compound & space group & system & method & antisite pair formation energy (nearby sites) [eV] \\
\hline
cubic Ga32Bi4Br21Cl7 & F-43m & Cl–Bi exchange defect, charge: 0 & ML-DFT (r2SCAN) & 0.8 \\